Ag₃GaAlBa [No. 8] by ML-r2SCAN meta-GGA -> reflectance (633 nm) 61 %
LiTi4Fe3O13 [P2] by ML-r2SCAN+U -> bulk over shear modulus 2.3
MgCaSn2N4 [I-4] by ML-r2SCAN meta-GGA -> largest harvesting figure 19.4 GPa
Rh₂NiLu₃ [No. 162] by ML-r2SCAN meta-GGA -> density 12 g/cm³
MgZnSiO4 [P4122] by ML-r2SCAN meta-GGA -> vibrational free energy (1000 K) -140 meV/atom
AlZnSbS [No. 161], 300 K by ML-r2SCAN+rVV10 -> four phonon percent of heat carrying phonons scattering 15
Ni₆CaAs₄ [No. 12] by ML-r2SCAN meta-GGA -> largest spin moment within a sphere 0.3 μB
LaScPd2 [P4/mmm] by ML-r2SCAN meta-GGA -> rms Fermi velocity 5.5 ×10⁵ m/s
Rh₃RuTb₄ [No. 25] by ML-r2SCAN meta-GGA -> least unscreened plasma energy over polarisations 2.6 eV
Pb₆BAs₅O₂₀ [No. 81] by ML-r2SCAN + SOC -> conduction spin splitting 12 meV
Zr35Mn7AlFe28Ag5 [Imm2] by ML-r2SCAN meta-GGA -> permittivity at 633 nm (ε2) 23
Mg₆YLa₂ [No. 191] by ML-r2SCAN meta-GGA -> interband ε2 (5 eV) 4.0